Machine-learning estimates, not calculations

formula  method  remark  work of separation [J/m²]
cubic LaCd(100)/ε-Ni3N(0001) junction  ML-r2SCAN+rVV10  -  4.1
cubic ScPtSb(110)/tetragonal PdS(101) junction  ML-r2SCAN+rVV10  -  2.3
body-centered cubic K(111)/hexagonal Tm(0001) junction  ML-r2SCAN+rVV10  -  0.8
bct In(110)/cubic NaBr(100) junction  ML-r2SCAN+rVV10  this method failed a lab check: work of separation  0.3
P6/mmm MgB2(10-10) on P63mc GaN(10-10)  ML-r2SCAN+rVV10  this method failed a lab check: work of separation  3.2
monoclinic Nb6C5(11-1)/cubic TiC(100) junction  ML-r2SCAN+rVV10  -  3
hexagonal Re(0001)/tetragonal InBi(102) junction  ML-r2SCAN+rVV10  -  2.3
I4/mcm Zr2Ni(110) on Fm-3m Th(111)  ML-r2SCAN+rVV10  -  2.7
L12 ThRh3(110)/ilmenite-type CaSnO3(01-12) junction  ML-r2SCAN+rVV10  this method failed a lab check: work of separation  2.3